Properties predicted by machine learning for known or invented materials (not calculations)

formula & space group & case & functional & remark & formation energy with Fermi level in mid gap [eV] \\
\hline
Mg2GaF7 & P42/mnm & interstitial H, in the growth that favours it most & ML-r²SCAN with HSE06 band edges & further charges may be stable & 0.82 \\